Estimates for ideal, clean interfaces

* NiSi$_2$ (111) [Fm$\bar{3}$m] on a Ba$_3$V$_2$O$_8$ (0001) [R$\bar{3}$m] substrate: surrogate r2SCAN+rVV10 (remark: this method failed a lab check: work of separation) work of separation 0.38 J/m²
* Au (111) [Fm$\bar{3}$m] on a Na$_3$OCl (100) [Pm$\bar{3}$m] substrate: surrogate r2SCAN+rVV10 (remark: this method failed a lab check: work of separation) work of separation 0.94 J/m²
* Fe$_3$Al (111) [Fm$\bar{3}$m] on a CaAg (001) [Cmcm] substrate: surrogate r2SCAN+rVV10 work of separation 2.27 J/m²
* Ru (0001) [P6$_3$/mmc] on a HfGeO$_4$ (001) [I4$_1$/a] substrate: surrogate r2SCAN+rVV10 (remark: this method failed a lab check: work of separation) work of separation 1.38 J/m²
* I-42d CuPN2(100) on P-3m1 CaMg2As2(0001): surrogate r2SCAN+rVV10 work of separation 2.43 J/m²
* Ru$_5$Si$_3$ (100) [Pbam] on a MnPt (110) [P4/mmm] substrate: surrogate r2SCAN+rVV10 work of separation 3.93 J/m²
* ErMg (111) [Pm$\bar{3}$m] on a Hf (0001) [P6$_3$/mmc] substrate: surrogate r2SCAN+rVV10 work of separation 2.79 J/m²
* Ba$_2$SnO$_4$ (001) [I4/mmm] on a CuAlTe$_2$ (001) [I$\bar{4}$2d] substrate: surrogate r2SCAN+rVV10 work of separation 0.46 J/m²
* TiAlN$_2$ (001) [P4/mmm] [rock salt (100)] on a SrSb$_2$O$_6$ (10$\bar{1}$2) [P$\bar{3}$1m] substrate: surrogate r2SCAN+rVV10 (remark: this method failed a lab check: work of separation) work of separation 2.12 J/m²
* Co (110) [Fm$\bar{3}$m] on a LaPb$_3$ (110) [Pm$\bar{3}$m] substrate: surrogate r2SCAN+rVV10 work of separation 2.57 J/m²
* VTc (100) [Pm$\bar{3}$m] on a LuIr$_2$ (111) [Fd$\bar{3}$m] substrate: surrogate r2SCAN+rVV10 work of separation 5.19 J/m²
* Ti$_3$AlN (110) [Pm$\bar{3}$m] on a GaAs (110) [F$\bar{4}$3m] substrate: surrogate r2SCAN+rVV10 (remark: this method failed a lab check: work of separation) work of separation 3.33 J/m²